Output of a DFT surrogate for real and hypothetical materials (not calculations)

A Cs substitutional on Ba in BaTiN2 (P4/nmm, no. 129) was studied in ML-r²SCAN with HSE06 band edges (remark: further charges may be stable), where its (+/0) charge transition level above the VBM equals 0.0 eV.

Within ML-HSE06, a Cd self-interstitial in Cd3MgSe4 (P-43m, no. 215) (remark: further charges may be stable) is found to have a (+/0) charge transition level above the VBM of 2.0 eV.